Q: What does ML-DFT (r2SCAN) give for BiVO$_4$ [I4$_1$/a]?
A: The high-frequency dielectric constant is 6.47.

Task: estimate the ML-DFT (r2SCAN) result for Pa2Ni9P [Immm].
Answer: ΔH$_f$ -0.47 eV atom⁻¹

Task: estimate the ML-DFT (r2SCAN) result for LaAg$_3$Ga [Cmcm].
Answer: plasma energy ħω_p 3.91 eV

Q: What does ML-r²SCAN+rVV10 give for a Ga$_2$Sn$_2$O$_5$(001) slab [Cmmm]?
A: The E$_{surf}$ is 0.32 J m-2.

Q: What does an ML model of a learned potential give for Ga-S-Se glass (27 at.% S and 21 at.% Se, balance Ga)?
A: The specific mass is 4.10 g/cm^3.

Q: What does ML-DFT (r2SCAN) give for Nb$_3$IrN [P4/mmm]?
A: The G-modulus is 97 GPa.

Q: What does ML-r²SCAN+rVV10 give for aluminum magnesium lanthanum oxide glass (Mg/(Al+Mg+La) = 0.36, La/(Al+Mg+La) = 0.09) (remark: a learned potential made the glass)?
A: The gravimetric density is 3.47 g/cm^3.

Q: What does an ML model of the study of adsorption in HSE06+D4 (starting from r²SCAN's structures) give for the (11-20) surface of IrS [P63/mmc]?
A: The energy change on hydrogen adsorption using the HSE06 hybrid functional with Grimme's D4 dispersion is -0.68 eV.